Estimated by a model fitted to DFT

{"compound": "Pm-3m TmMg(110) on R-3m Sr3P2O8(01-12)", "method": "surrogate r2SCAN+rVV10", "remark": "this method failed a lab check: work of separation", "interfacial work of separation [J/m2]": 1.29}
{"compound": "orthorhombic BaPdS2(010)/orthorhombic Ba2PdF6(111) junction", "method": "surrogate r2SCAN+rVV10", "interfacial work of separation [J/m2]": 0.96}
{"compound": "cubic ScAs(100)/cubic ZnS(110) junction", "method": "surrogate r2SCAN+rVV10", "remark": "this method failed a lab check: work of separation", "interfacial work of separation [J/m2]": 0.4}
{"compound": "Pnma PtGe(001) on P6/mmm LaGa2(0001)", "method": "surrogate r2SCAN+rVV10", "interfacial work of separation [J/m2]": 2.69}
{"compound": "TaN(11-20) (P-6m2)/rhombohedral B(10-11) junction", "method": "surrogate r2SCAN+rVV10", "remark": "this method failed a lab check: work of separation", "interfacial work of separation [J/m2]": 3.73}
{"compound": "Ni(111)/V2O5(001)", "method": "surrogate r2SCAN+rVV10", "remark": "this method failed a lab check: a work of adhesion's change between two substrates", "interfacial work of separation [J/m2]": 1.29}
{"compound": "cubic ZrC(100)/orthorhombic PbBr2(001) junction", "method": "surrogate r2SCAN+rVV10", "remark": "this method failed a lab check: work of separation", "interfacial work of separation [J/m2]": 0.54}
{"compound": "cubic InAs(111)A/hexagonal CaAgAs(10-10) junction", "method": "surrogate r2SCAN+rVV10", "interfacial work of separation [J/m2]": 1.26}
{"compound": "orthorhombic Cu3Ge(001)/rhombohedral TlBiS2(0001) junction", "method": "surrogate r2SCAN+rVV10", "remark": "this method failed a lab check: work of separation", "interfacial work of separation [J/m2]": 0.56}
{"compound": "Fm-3m Rh2P(110) on Pm-3m NbO(100)", "method": "surrogate r2SCAN+rVV10", "interfacial work of separation [J/m2]": 3.6}
{"compound": "tetragonal FeNi(001)/half-Heusler LiZnN(110) junction", "method": "surrogate r2SCAN+rVV10", "remark": "this method failed a lab check: work of separation", "interfacial work of separation [J/m2]": 2.75}
{"compound": "cubic NiAl(110)/WC-type MoP(0001) junction", "method": "surrogate r2SCAN+rVV10", "interfacial work of separation [J/m2]": 4.34}
{"compound": "trigonal MgBr2(0001)/monoclinic HfSe3(10-1) junction", "method": "surrogate r2SCAN+rVV10", "interfacial work of separation [J/m2]": 0.23}
{"compound": "Fm-3m NbN(100) on R-3m SrZrN2(10-14)", "method": "surrogate r2SCAN+rVV10", "remark": "this method failed a lab check: work of separation", "interfacial work of separation [J/m2]": 1.19}
{"compound": "B2 VTc(111)/orthorhombic BaPdS2(110) junction", "method": "surrogate r2SCAN+rVV10", "remark": "this method failed a lab check: work of separation", "interfacial work of separation [J/m2]": 2.36}
{"compound": "hexagonal VB2(10-11)/hexagonal TaSi2(0001) junction", "method": "surrogate r2SCAN+rVV10", "interfacial work of separation [J/m2]": 3.67}
{"compound": "hexagonal ZrB2(10-11)/cubic ZrRu(100) junction", "method": "surrogate r2SCAN+rVV10", "interfacial work of separation [J/m2]": 4.43}
{"compound": "orthorhombic K2Se3(110)/rhombohedral CuAlO2(01-12) junction", "method": "surrogate r2SCAN+rVV10", "interfacial work of separation [J/m2]": 0.52}
{"compound": "hexagonal Be(10-11)/fcc Al(100) junction", "method": "surrogate r2SCAN+rVV10", "interfacial work of separation [J/m2]": 2.39}
{"compound": "P4/mmm FePt(001) on Cc Cu2GeSe3(010)", "method": "surrogate r2SCAN+rVV10", "remark": "this method failed a lab check: work of separation", "interfacial work of separation [J/m2]": 2.73}
{"compound": "cubic Co2MnSi(111)/rhombohedral LiPb(11-20) junction", "method": "surrogate r2SCAN+rVV10", "interfacial work of separation [J/m2]": 2.32}
{"compound": "orthorhombic YGe3(001)/fcc Pb(111) junction", "method": "surrogate r2SCAN+rVV10", "interfacial work of separation [J/m2]": 1.14}
{"compound": "rock-salt PaN(111)/β′-TaRu(101) junction", "method": "surrogate r2SCAN+rVV10", "interfacial work of separation [J/m2]": 4.12}
{"compound": "Fm-3m NbC(100) on Pm-3m LaAlO3(110)", "method": "surrogate r2SCAN+rVV10", "remark": "this method failed a lab check: work of separation", "interfacial work of separation [J/m2]": 1.34}
{"compound": "K(110)/Al-terminated AlB2(0001)", "method": "surrogate r2SCAN+rVV10", "remark": "this method has passed no lab check, and failed one on pairs that react", "interfacial work of separation [J/m2]": 0.81}
{"compound": "Im-3m Nb(110) on Fm-3m RbBr(100)", "method": "surrogate r2SCAN+rVV10", "remark": "this method failed a lab check: work of separation", "interfacial work of separation [J/m2]": 0.37}
{"compound": "cubic SrF2(111)/α-Mg3Sb2(0001) junction", "method": "surrogate r2SCAN+rVV10", "interfacial work of separation [J/m2]": 0.51}
{"compound": "cubic ZrMo2(110)/hexagonal TaB2(10-11) junction", "method": "surrogate r2SCAN+rVV10", "interfacial work of separation [J/m2]": 4.18}
{"compound": "hexagonal Zn(0001)/cubic FeSi(110) junction", "method": "surrogate r2SCAN+rVV10", "remark": "this method failed a lab check: work of separation", "interfacial work of separation [J/m2]": 2.27}
{"compound": "trigonal Ti2O(10-10)/tetragonal CsN3(112) junction", "method": "surrogate r2SCAN+rVV10", "remark": "this method failed a lab check: work of separation", "interfacial work of separation [J/m2]": 1.46}
{"compound": "hexagonal Co(0001)/cubic SrTiO3(100) junction", "method": "surrogate r2SCAN+rVV10", "remark": "this method failed a lab check: work of separation", "interfacial work of separation [J/m2]": 1.39}
{"compound": "P63/mmc Tl(0001) on P63/mcm Hf5Ge3(10-11)", "method": "surrogate r2SCAN+rVV10", "interfacial work of separation [J/m2]": 1.78}